Learned estimates of DFT results (not first-principles results):

We ran ML-r2SCAN+rVV10 on SrSbS3 [C2/m, monoclinic] and found that its modulus of rigidity (G) is 22.3 GPa.
When Zn2TeCl3 [P2_1/c, monoclinic] is calculated with ML-DFT-r2SCAN, the bulk modulus B is 12.6 GPa.
When β-Al0.5Ga1.5O3/β-Al1.25In0.25Ga0.5O3 on β-Al1.5In0.5O3(−201) is calculated with an ML model of a dielectric-dependent hybrid with spin–orbit coupling (remark: this method failed a lab check), the ΔEv (first layer relative to the second layer) is 0.11 eV.
When amorphous Sb23Ge12Te37S28 is calculated with ML-DFT-r2SCAN (remark: a learned potential made the glass), the static relative permittivity is 25.3.